Output of a DFT surrogate for known or invented materials (not first-principles results).

(MgO)0.545(ZnO)0.404(SiO2)0.04(Sc2O3)0.01 glass | ML-r²SCAN (remark: a learned potential made the glass) | energy of formation per atom -2.33 eV per atom
(Ta2O5)0.481(SiO2)0.519 glass | ML-r²SCAN (remark: a learned potential made the glass) | energy of formation per atom -2.92 eV per atom
Si0.6Al0.37Y0.03O1.035N0.51 glass | ML-r²SCAN (remark: a learned potential made the glass) | energy of formation per atom -2.32 eV per atom
(SiO2)0.701(Al2O3)0.299 glass | ML-r²SCAN (remark: a learned potential made the glass) | energy of formation per atom -2.99 eV per atom